Values estimated by a neural network for materials that may not exist (not calculations).

## trigonal Zn3BN3 (P31c), point defect V_N^0, N-rich growth conditions
ML-DFT (r2SCAN) results
defect formation energy: 1.49 eV

## cubic Au2HfGa intermetallic (Fm-3m), point defect V_Au^0, Au-rich growth conditions
ML-DFT (r2SCAN) results
defect formation energy: 0.37 eV